# Properties predicted by machine learning (not simulated directly)

| Formula | Symmetry | System | Theory | Remark | Result |
|---|---|---|---|---|---|
| hexagonal K$_3$P(10$\bar{1}$0) contacted by cubic NiAl(110), coincidence cell 2 | - | - | ML-r2SCAN+rVV10 with HSE06 band edges | this method failed a lab check | n-type Schottky barrier 0.46 eV |
| crystalline W$_3$CaN$_4$–a-ZrO$_2$ interface, with 4.5 O/nm² at the interface | - | - | ML-r²SCAN | a learned potential made the glass | unrelaxed work of separation 3.98 J m-2 |
| glassy GaSiScO$_x$ (Ga:Si:Sc = 51:42:7) | - | - | ML-r²SCAN | a learned potential made the glass | formation energy -2.66 eV per atom |
| Rh(001)/Mo-terminated Mo$_2$B(001) (CuAl2 structure) stack | - | - | ML-r2SCAN+rVV10 | this method failed a lab check | separation work 6.06 J m-2 |
| Al$_7$Li$_5$O$_{16}$(0001) surface | P6$_3$/mmc | - | ML-r²SCAN | - | ionization energy 4.61 eV |
| Ti$_2$CeSrO$_6$ | I$\bar{4}$2m | Ce/Sr site exchange, charge: 0 | ML-r2SCAN+U | - | close anti-site pair energy 0.01 eV |
| MoGd$_6$O$_{12}$ | R$\bar{3}$ | neutral gadolinium vacancy, in the gadolinium-rich limit | ML-r²SCAN | - | formation energy E$_f$ 12.58 eV |
| NbCs$_3$F$_8$ | P6$_3$mc | - | ML-HSE06 | - | electronic dielectric constant 2.20 |
| Bi$_9$RhSe$_{20}$ | P$\bar{1}$ | - | ML-r2SCAN+rVV10 | - | modulus of rigidity (G) 15.1 GPa |
| Ir$_2$Ni$_2$La$_3$P$_4$ | P$\bar{3}$m1 | - | ML-r²SCAN | - | B$_0$ 134 GPa |
| K$_2$SiS$_3$ | C2/m | at 300 kelvin | ML-r2SCAN+rVV10 | - | phonon thermal conductivity of the isotopically pure crystal 0.89 W m-1 K-1 |
| S$_{22}$H$_{36}$F$_8$I$_2$N$_2$O$_2$ | P$\bar{1}$ | - | ML-r2SCAN+rVV10 | - | estimated energy band gap 2.52 eV |
| amorphous C44Si35B13N8 at 2.914 g/cm³ | - | - | ML-r2SCAN+rVV10 | a learned potential made the glass | formation energy 0.06 eV per atom |
| Cr(110) on CaWO4(001) (scheelite structure) | - | - | ML-r2SCAN+rVV10 with HSE06 band edges | - | n-type Schottky barrier 1.14 eV |
| Al$_2$Zn$_2$Mn$_3$ | C2/m | - | ML-r²SCAN | - | formation enthalpy -0.17 eV per atom |
| Y3Pd5 | P-62m | - | ML-r²SCAN | - | Drude plasma energy ħΩ_p 3.30 eV |
| ZnNa$_2$Si$_5$O$_{12}$ | P2/c | oxygen vacancy, defect formation energy minimized over growth conditions | ML-r2SCAN with HSE06 band edges | further charges may be stable | defect formation energy with E$_F$ halfway between the VBM and CBM 1.97 eV |
| glassy SiAlCaZnO$_x$ (Si:Al:Ca:Zn = 47:23:19:11) | - | - | ML-r2SCAN with HSE06's shift | a learned potential made the glass; this method failed a lab check | estimated E$_g$ (Tauc) 5.60 eV |
| Li(110)/ZrO$_2$(001) (tetragonal zirconia structure) stack | - | - | ML-r2SCAN+rVV10 | this method failed a lab check | separation work 1.48 J m-2 |
| Ti$_3$Sm$_3$Pm$_2$N$_3$O$_9$ | I$\bar{4}$ | - | ML-r²SCAN | - | m$_e$* 0.95 m₀ |
| Rb$_4$Ge$_2$Sb$_2$SrS$_7$I$_2$ | P1 | - | ML-r2SCAN+rVV10 | - | modulus of rigidity (G) 8.1 GPa |
| ZnSr$_2$Te$_3$ | Pnma | - | ML-HSE06 with spin-orbit coupling where it matters, over all directions | - | m$_e$* 0.39 m₀ |
| ZrMgN$_2$ | R$\bar{3}$m | niobium dopant on a zirconium site | ML-DD-RSH-CAM | further charges may be stable | (+1/0) defect level above the top of the valence band 2.09 eV |
| HfTaCP | Pnnm | (110) surface | ML-r²SCAN | - | work function 3.92 eV |
| amorphous Bi54H46 at 2.073 g/cm³ | - | - | ML-r2SCAN+rVV10 | a learned potential made the glass | E-modulus 42.0 GPa |
| amorphous As22Sb9Ge11Nb58 | - | - | ML-r2SCAN with HSE06's shift | a learned potential made the glass; this method failed a lab check | estimated E$_g$ (Tauc) 2.54 eV |
| Ga$_{18}$Mg$_3$Pu | Imm2 | - | ML-r²SCAN | - | estimated energy band gap 0.00 eV |
| amorphous Ga42Y27Al20Sr11 oxynitride with 16% N | - | - | an ML model of a learned potential | - | density 4.34 g/cm^3 |
| Ga$_{0.1875}$Al$_{0.8125}$As/GaP$_{0.1875}$As$_{0.8125}$ heterojunction, coherently strained to (001)-oriented InP | - | - | ML-HSE06+SOC | this method failed a lab check | ΔE$_v$ (Al$_{0.8125}$Ga$_{0.1875}$As relative to GaAs$_{0.8125}$P$_{0.1875}$) -0.44 eV |
| Ru(0001)/BeAl$_2$O$_4$(101) (olivine structure) stack | - | - | ML-r2SCAN+rVV10 with HSE06 band edges | - | n-type Schottky barrier 4.71 eV |
| BiCa$_2$RbS$_3$O$_9$ | Cm | - | ML-r²SCAN | without LO-TO splitting | highest-frequency Γ mode without LO–TO splitting 1036 cm-1 |
| BiMgSr$_2$Sb | Cmc2$_1$ | tungsten dopant on an antimony site | ML-HSE06 | further charges may be stable | (+1/0) defect level above the top of the valence band 0.18 eV |